Values estimated by a neural network for materials that may not exist (not simulated directly)

compound  symmetry  system  theory  remark  transition level above valence band (0/-1) [eV]
MgCd₂Se₂S  #36  point defect Cr_{Mg}  ML-r2SCAN+rVV10 with HSE06 band edges  further charges may be stable  2.43
Cd2SnS4  Pnma  F on S's site  ML-r2SCAN with HSE06 band edges  further charges may be stable  1.72
ZnGa₄As₄O  #160  point defect Li_{Zn}  ML-HSE06  further charges may be stable  0.02
InSn₂Br₅ (indium tin bromide)  #140  point defect V_{Sn}  ML-r2SCAN+rVV10 with HSE06 band edges  further charges may be stable  0.59
In₂SnO₅ (indium tin oxide)  #63  point defect Co_{Sn}  ML-HSE06  further charges may be stable  1.42
Na₃AgO₂ (sodium silver oxide)  #72  point defect C_{O}  ML-r2SCAN with HSE06 band edges  further charges may be stable  2.00
MgCdTe₂ (magnesium cadmium telluride)  #8  point defect Al_{Mg}  ML-r2SCAN+rVV10 with HSE06 band edges  further charges may be stable  2.36
Ba2MgWO6  Fm-3m  Nb on W's site  ML-r2SCAN with HSE06 band edges  further charges may be stable  0.84
Ga27As26N  P1  Pd on N's site  ML-DD-RSH-CAM  further charges may be stable  0.70
AgRhO₂ (silver rhodium oxide)  #166  point defect F_{O}  ML-HSE06  further charges may be stable  1.83
Mg₂ZnO₃ (magnesium zinc oxide)  #164  point defect N_{O}  ML-HSE06  further charges may be stable  1.81
RbNb₄Br₁₁ (rubidium niobium bromide)  #51  point defect V_{Br}  ML-HSE06  further charges may be stable  1.15
GdAsO4  I41/amd  interstitial O  ML-r2SCAN with HSE06 band edges  further charges may be stable  3.23
SrCdSiSe₄  #40  point defect Zr_{Si}  ML-HSE06  further charges may be stable  2.75
PtSi3As2  P1  C on As's site  ML-r2SCAN with HSE06 band edges  further charges may be stable  0.00
Sr₂GaNbO₆ (strontium gallium niobium oxide)  #87  point defect Cu_{Nb}  ML-r2SCAN with HSE06 band edges  further charges may be stable  1.33
Cu₄SnP₁₀ (copper tin phosphide)  #160  point defect Si_{P}  ML-r2SCAN with HSE06 band edges  further charges may be stable  0.01
HfCd₂Ag₄SnO₈  #4  point defect V_{Ag}  ML-DD-RSH-CAM  further charges may be stable  0.71
stannite Ag₂CdSnS₄  -  point defect Li_{Cd}  ML-HSE06  further charges may be stable  0.06
Ta2RuPtSn2  I-42d  Er on Sn's site  ML-r2SCAN with HSE06 band edges  further charges may be stable; 4f levels left out  0.07
calcium orthoborate  #167  point defect Ge_{B}  ML-HSE06  further charges may be stable  3.19
LaTaO4  C2/c  Ta vacancy  ML-HSE06  further charges may be stable  2.04
InGa₇As₈ (indium gallium arsenide)  #216  point defect C_{As}  ML-HSE06  further charges may be stable  0.04
GdOBr  P4/nmm  O on Br's site  ML-r2SCAN+rVV10 with HSE06 band edges  further charges may be stable  1.97
KHfF₅ (potassium hafnium fluoride)  #64  point defect Fe_{Hf}  ML-DD-RSH-CAM  further charges may be stable  4.42
(H₃O)NaMoO₄  #33  point defect N_{O}  ML-r2SCAN with HSE06 band edges  further charges may be stable  2.36
potassium uranate  #139  point defect Y_{U}  ML-r2SCAN with HSE06 band edges  further charges may be stable  1.29
In₂TeS₆  #150  point defect Mg_{In}  ML-r2SCAN with HSE06 band edges  further charges may be stable  0.38
beryllium oxide  #160  point defect Mg_{O}  ML-r2SCAN with HSE06 band edges  further charges may be stable  6.34
Zn3Cd6Hg6Te5Se10  P312  Se vacancy  ML-DD-RSH-CAM  further charges may be stable  1.15
Mg2NbN3  C2/c  Li on Mg's site  ML-HSE06  further charges may be stable  0.00
β-magnesium silicide  -  point defect Li_{Mg}  ML-DD-RSH-CAM  further charges may be stable  0.00